Machine-learning estimates, not calculations

We ran ML-estimated DFT-HSE06 on C on S's site next to In on Mo's site in 2H-MoS2 (space group P63/mmc) and found that its complex binding energy for Fermi energy at the valence band edge (positive = bound) is 0.46 eV.
We ran surrogate DFT-HSE06 on the H_i–K_Zr pair in baddeleyite (ZrO2) and found that its complex binding energy for K_Zr• + H_i• ⇌ (K_Zr–H_i)•• (positive = bound) is 0.28 eV.